# Properties predicted by machine learning for real and hypothetical materials

Calculations on amorphous Al85Y15 oxynitride with 85% N with ML-r²SCAN (remark: a learned potential made the glass) yield a static dielectric constant of 12.0.
Calculations on a CdS0.6875Se0.3125/In0.75Ga0.25As heterostructure, coherently strained to (001)-oriented InP with ML-HSE06+SOC (remark: this method failed a lab check) yield a barrier height for holes going from CdS0.6875Se0.3125 to In0.75Ga0.25As of -1.17 eV.
Calculations on a-Si0.88Sc0.07Mg0.05O1.59N0.217 with ML-HSE06 (remark: a learned potential made the glass) yield an estimated band gap Eg including band-tail states of 4.86 eV.
With ML-r²SCAN, we obtain for Na4GaRh3O8 (I-42m, no. 121) an estimated electronic band gap of 1.59 eV.
With ML-HSE06, we obtain for the (201) surface of RbCaVS4 (P21/m) (from the bulk band edges) an ionization potential (IP) of 6.00 eV.
With ML-r2SCAN+U, we obtain for NdMn2O5 (Pbam, no. 55) an effective hole mass of 7.3 mₑ.
Calculations on the HfO2/crystalline W3TiN4 interface with ML-r²SCAN (remark: a learned potential made the glass; this method failed a lab check) yield an effective work function of 4.21 eV.
Calculations on Ta8NiGeP2 (P-1) with ML-r²SCAN yield an ωp of 2.46 eV.